Estimated by a model fitted to DFT

{"compound": "Fd-3m MgCu2(100) grown on P4/nmm InBi(001)", "method": "ML-predicted r2SCAN+rVV10", "work of separation [J/m²]": 1.7}